Compound & Symmetry & System & Functional & Remark & Result \\
\hline
a-Al$_2$O$_3$-SiO$_2$-P$_2$O$_5$ (43 mol% Al$_2$O$_3$ and 5.2 mol% P$_2$O$_5$, balance SiO$_2$) & - & - & ML-r2SCAN with HSE06's shift & a learned potential made the glass; this method failed a lab check & estimated optical band gap (Tauc) 6.3 eV \\
a-SnO$_2$-Al$_2$O$_3$-SiO$_2$-B$_2$O$_3$ (23.3 mol% SiO$_2$, 12.9 mol% Al$_2$O$_3$ and 9.8 mol% B$_2$O$_3$, balance SnO$_2$) & - & - & ML-r²SCAN & a learned potential made the glass & zero-frequency dielectric constant 9 \\
a-SiO$_2$/germanium oxide/a-HfO$_2$ heterostructure with an interlayer cation sheet density of 3.6×10¹⁴ cm⁻² & - & - & ML-r²SCAN & a learned potential made the glass; this method failed a lab check; the HfO2 is largely crystalline & V$_t$ shift -0.06 V \\
a-Y$_{0.53}$Si$_{0.4}$Al$_{0.07}$O$_x$N$_y$ (N/(N+O) = 0.1) & - & - & an ML model of a learned potential & - & density 4.1 g/cm3 \\
KSb0.5Ta0.5O3/BiSc0.75Al0.25O3 interface, coherently strained to (001)-oriented BaTiO3 & - & - & an ML model of a dielectric-dependent hybrid+SOC & this method failed a lab check & ΔE$_c$ (second layer relative to the first layer) -0.4 eV \\
SnNi$_2$Sb & P$\bar{6}$m2, No. 187 & V$_\text{Sb}^{0}$ defect, Sb-rich conditions & ML-r²SCAN & - & E$_{form}$ 2.6 eV \\
Ni$_4$CdO$_5$ & I$\bar{4}$, No. 82 & - & ML-HSE06+D3 & - & E$_{form}$ -1.1 eV atom⁻¹ \\
ordered K$_{0.5}$Na$_{0.5}$F$_3$(11$\bar{2}$0) slab & R$\bar{3}$m, No. 166 & from the bulk band edges & ML-r²SCAN & - & ionization potential 8.6 eV \\